AsBe₃GaSe₃ (Pmn2₁) | ML-HSEsol (remark: without LO-TO splitting) | ω_max(Γ) 585 cm^-1
In₀.₁₈₇₅Al₀.₇₅Ga₀.₀₆₂₅As₀.₉₃₇₅P₀.₀₆₂₅–Ge₀.₆₈₇₅Si₀.₃₁₂₅ heterointerface, strained to Al₀.₅₆₂₅Ga₀.₄₃₇₅As₀.₂₅Sb₀.₇₅ (001) | ML-HSE06+SOC (remark: this method failed a lab check) | valence-band offset (In₀.₁₈₇₅Al₀.₇₅Ga₀.₀₆₂₅As₀.₉₃₇₅P₀.₀₆₂₅ minus Si₀.₃₁₂₅Ge₀.₆₈₇₅) -0.78 eV
CuHf₂Ti (Imm2) | ML-r²SCAN | plasma energy 3.06 eV
Gd₂KNbO₆ (Cm) | ML-r²SCAN | modulus of rigidity 50 GPa
HfO₄Zn₂ (Pmn2₁), (110) facet | ML-r²SCAN | ionisation energy 6.54 eV
AsCe₂NO (Fmm2) | ML-HSE (remark: without LO-TO splitting) | ω_max(Γ) 557 cm^-1
amorphous silicon tantalum niobium oxide (Ta/(Si+Ta+Nb) = 0.17, Nb/(Si+Ta+Nb) = 0.04) | ML-r²SCAN (remark: a learned potential made the glass) | static dielectric constant 5.40
Pd (Fm-3m), dilute Ir solute | ML-r²SCAN | enthalpy of dissolution of the solute from its elemental form 0.46 eV